* ZnNiB2 [Pmma]: ML-r²SCAN D(E$_F$) 0.23 per eV per atom